Machine-learning estimates for materials that may not exist (not first-principles results):

[ML-DFT-r2SCAN] CsAcP2S6 (Pca21), at 300 K: heat capacity weighted anharmonic linewidth percent of frequency = 2.8
[ML-DFT-r2SCAN] IrCeO6 (P2_1/c, #14), T/K = 300: heat capacity weighted anharmonic linewidth percent of frequency = 3.2
[ML-DFT-r2SCAN] AuScSnS3 (Cmcm, #63), T/K = 300: heat capacity weighted anharmonic linewidth percent of frequency = 4.7
[ML-DFT-r2SCAN] GdLi2O4 (C2/c, #15), T/K = 300: heat capacity weighted anharmonic linewidth percent of frequency = 2.8
[ML-r²SCAN+U] BeFeHf(PO4)3 (P-3c1), at 300 K: heat capacity weighted anharmonic linewidth percent of frequency = 2.3
[ML-DFT-r2SCAN] PtAs2O6 (Pmna, #53), T/K = 300: heat capacity weighted anharmonic linewidth percent of frequency = 1.1
[ML-DFT-r2SCAN] Ca2NiTeO6 (P2_1/c, #14), T/K = 300: heat capacity weighted anharmonic linewidth percent of frequency = 1.9
[ML-DFT-r2SCAN] Nd5Ta3P2O20 (P3, #143), T/K = 300: heat capacity weighted anharmonic linewidth percent of frequency = 3.0
[ML-DFT-r2SCAN] MgTiO3 (R3c, #161), T/K = 300: heat capacity weighted anharmonic linewidth percent of frequency = 1.5
[ML-r²SCAN+rVV10] Mg9Zn3Te6Se4S2 (P-3c1, #165), T/K = 300: heat capacity weighted anharmonic linewidth percent of frequency = 2.9
[ML-r²SCAN+U] Ni2Te3O8 (C2/c, #15), T/K = 300: heat capacity weighted anharmonic linewidth percent of frequency = 2.0
[ML-DFT-r2SCAN] Y2GaS3N (P3, #143), T/K = 300: heat capacity weighted anharmonic linewidth percent of frequency = 2.0